Pb(111) on Zr-ended SrZrO3(010) (orthorhombic perovskite structure) | ML-r2SCAN+rVV10 (remark: this method failed a lab check) | work of separation (WoS): 0.57 J/m^2
bilayer TaCoTe4 | ML-r2SCAN+rVV10 (remark: this method failed a lab check) | interlayer separation energy: 0.357 J/m^2